Surrogate-model predictions

Compound & Method & Remark & Work of separation [J m⁻²] \\
\hline
cubic LuRh2(110) on orthorhombic CsO(010) & ML-predicted r²SCAN+rVV10 & this method failed a lab check: work of separation & 1.2 \\
Fe(110)/Ta-terminated Ta2N(10−11) (ε-Fe2N structure) & ML-predicted r²SCAN+rVV10 & this method has passed no lab check, and failed one on pairs that react & 4.9 \\
W(110)/InTaO4(010) (wolframite structure) & ML-predicted r²SCAN+rVV10 & this method failed a lab check: a work of adhesion's change between two substrates & 2.3 \\
hexagonal AgCoO2(0001) on tetragonal CuGaSe2(103) & ML-predicted r²SCAN+rVV10 & - & 1.4 \\
cubic Ir(100) on cubic LiBr(100) & ML-predicted r²SCAN+rVV10 & this method failed a lab check: work of separation & 0.7 \\
tetragonal TiAl3(001) on fcc Rh(100) & ML-predicted r²SCAN+rVV10 & - & 6.4 \\
rhombohedral RbLuS2(0001) on tetragonal Ba2ZnN2(110) & ML-predicted r²SCAN+rVV10 & - & 0.2 \\
Ti(0001) on LiYF4(112) (scheelite structure) & ML-predicted r²SCAN+rVV10 & this method failed a lab check: a work of adhesion's change between two substrates & 1.1 \\
rhombohedral Zr3O(11-23) on rhombohedral HgIn(10-14) & ML-predicted r²SCAN+rVV10 & - & 2.4 \\
Cmcm BaCu4S3(010) on F-43m ZnS(111)A & ML-predicted r²SCAN+rVV10 & - & 0.6 \\
orthorhombic YSi(010) on tetragonal Bi2O2Te(103) & ML-predicted r²SCAN+rVV10 & this method failed a lab check: work of separation & 1.7 \\
Pm-3m Cu3Au(100) on I-42m Ag2ZnSnS4(103) & ML-predicted r²SCAN+rVV10 & this method failed a lab check: work of separation & 2 \\
CsCl-type YbPd(111) on rhombohedral Fe2O3(01-12) & ML-predicted r²SCAN+rVV10 & this method failed a lab check: work of separation & 2.1 \\
tetragonal WSi2(110) on trigonal CaMg2As2(0001) & ML-predicted r²SCAN+rVV10 & this method failed a lab check: work of separation & 1.7 \\
I-4 Zr3Te(100) on Pnma SrZrO3(010) & ML-predicted r²SCAN+rVV10 & this method failed a lab check: work of separation & 2.2 \\
cubic Si(110) on cubic KNiF3(100) & ML-predicted r²SCAN+rVV10 & - & 0.6 \\